Estimated by a model fitted to DFT

Task: estimate the surrogate r2SCAN+rVV10 result for Pt2Ge3 (100) [Pnma]/W (110) [Pm-3n].
Answer: work of separation 4.35 J m⁻²

Task: estimate the surrogate r2SCAN+rVV10 result for NbB2 (10-11) [P6/mmm]/Mo2N (001) [I41/amd].
Answer: work of separation 3.25 J m⁻²

Q: What does surrogate r2SCAN+rVV10 give for MoC (10−10) (tungsten carbide type) covered by Y (0001) (remark: this method has passed no lab check, and failed one on pairs that react)?
A: The work of separation is 4.24 J m⁻².

Q: What does surrogate r2SCAN+rVV10 give for TiN (110) (rock salt type) covered by CoAl (110) (remark: this method has passed no lab check, and failed one on pairs that react)?
A: The work of separation is 3.09 J m⁻².

Q: What does surrogate r2SCAN+rVV10 give for Pnma LaYO3(100) on Pn-3m Ag2O(110)?
A: The work of separation is 1.36 J m⁻².

Task: estimate the surrogate r2SCAN+rVV10 result for Sr-terminated SrVO3 (001) (cubic perovskite type) covered by Ce (111) (remark: this method has passed no lab check, and failed one on pairs that react).
Answer: work of separation 1.53 J m⁻²

Q: What does surrogate r2SCAN+rVV10 give for P21/c MoO2(10-1) on P-6m2 MoC(10-10)?
A: The work of separation is 1.99 J m⁻².

Q: What does surrogate r2SCAN+rVV10 give for AgMg(110) on MoC(10−10) (tungsten carbide structure) (remark: this method has passed no lab check, and failed one on pairs that react)?
A: The work of separation is 2.64 J m⁻².

Q: What does surrogate r2SCAN+rVV10 give for BN (0001) [P63/mmc]/LiTa3O8 (010) [C2/c]?
A: The work of separation is 0.33 J m⁻².

Q: What does surrogate r2SCAN+rVV10 give for FeB (001) [Pnma]/Pd (110) [Fm-3m]?
A: The work of separation is 3.84 J m⁻².

Task: estimate the surrogate r2SCAN+rVV10 result for Fm-3m Fe3Si(111) on I4/mmm Gd2BiO2(101).
Answer: work of separation 2.44 J m⁻²

Q: What does surrogate r2SCAN+rVV10 give for P4/mmm NbIr(101) on I4/mcm Ta5Si3(110)?
A: The work of separation is 4.85 J m⁻².

Q: What does surrogate r2SCAN+rVV10 give for HoRh (111) [Pm-3m]/Y5Si3 (0001) [P63/mcm]?
A: The work of separation is 3.35 J m⁻².

Q: What does surrogate r2SCAN+rVV10 give for Ta2Ni (110) [I4/mcm]/SiSe2 (010) [Ibam] (remark: this method failed a lab check: work of separation)?
A: The work of separation is 2.55 J m⁻².

Task: estimate the surrogate r2SCAN+rVV10 result for NbN (10-12) [P-6m2]/PtCoO2 (0001) [R-3m].
Answer: work of separation 5.8 J m⁻²

Task: estimate the surrogate r2SCAN+rVV10 result for RuAl(110) on RuB2(110) (ruthenium diboride structure) (remark: this method has passed no lab check, and failed one on pairs that react).
Answer: work of separation 4.26 J m⁻²

Task: estimate the surrogate r2SCAN+rVV10 result for Ta (100) [Im-3m]/Ca3VN3 (001) [Cmcm] (remark: this method failed a lab check: work of separation).
Answer: work of separation 3.05 J m⁻²

Task: estimate the surrogate r2SCAN+rVV10 result for Hf3Si2 (111) [P4/mbm]/CuAl (10-1) [C2/m].
Answer: work of separation 3.21 J m⁻²

Task: estimate the surrogate r2SCAN+rVV10 result for Ti5Si3 (0001) [P63/mcm]/Co (0001) [P63/mmc].
Answer: work of separation 4.32 J m⁻²

Task: estimate the surrogate r2SCAN+rVV10 result for Pnma Pd3B(001) on P63/mmc Tb(0001).
Answer: work of separation 3.72 J m⁻²

Q: What does surrogate r2SCAN+rVV10 give for Nb3Sn (100) [Pm-3n]/Ba3SnO (100) [Pm-3m]?
A: The work of separation is 2.22 J m⁻².

Q: What does surrogate r2SCAN+rVV10 give for W2C (111) [Pbcn]/Mo3Te4 (10-11) [R-3]?
A: The work of separation is 2.27 J m⁻².

Q: What does surrogate r2SCAN+rVV10 give for I4/mmm TiAl3(112) on P63/mmc Cr2AlC(0001)?
A: The work of separation is 5.04 J m⁻².

Task: estimate the surrogate r2SCAN+rVV10 result for TiO (001) [C2/m]/TiAl3 (112) [I4/mmm].
Answer: work of separation 2.28 J m⁻²

Task: estimate the surrogate r2SCAN+rVV10 result for Ni3B (010) [Pnma]/V2AlC (0001) [P63/mmc].
Answer: work of separation 5.73 J m⁻²

Q: What does surrogate r2SCAN+rVV10 give for NdHg (111) [Pm-3m]/HfIr3 (111) [Pm-3m]?
A: The work of separation is 3.36 J m⁻².

Task: estimate the surrogate r2SCAN+rVV10 result for IrSi (010) [Pnma]/TiC (100) [Fm-3m].
Answer: work of separation 2.74 J m⁻²

Q: What does surrogate r2SCAN+rVV10 give for TaGe2 (10-10) [P6222]/PtSn (10-10) [P63/mmc]?
A: The work of separation is 2.34 J m⁻².

Q: What does surrogate r2SCAN+rVV10 give for Ta2C (10-10) [P-3m1]/ZrC (100) [Fm-3m]?
A: The work of separation is 3.6 J m⁻².

Q: What does surrogate r2SCAN+rVV10 give for YSb (100) [Fm-3m]/NbRu (101) [P4/mmm]?
A: The work of separation is 2.37 J m⁻².

Q: What does surrogate r2SCAN+rVV10 give for Mo3Si (100) [Pm-3n]/MgS (100) [Fm-3m] (remark: this method failed a lab check: work of separation)?
A: The work of separation is 1.15 J m⁻².

Task: estimate the surrogate r2SCAN+rVV10 result for BaAg5 (11-21) [P6/mmm]/Nb3B4 (001) [Immm].
Answer: work of separation 2.47 J m⁻²